Estimates for ideal, clean interfaces

ferroelectric orthorhombic ZrO2(110) covered by tetragonal Cu2WS4(001)
functional: ML-r²SCAN+rVV10
interfacial work of separation: 0.5 J/m²